Surrogate-model predictions for known or invented materials

ML-r2SCAN+rVV10 predicts that AgCoS2 [R-3m] has a predicted band gap of 0.71 eV.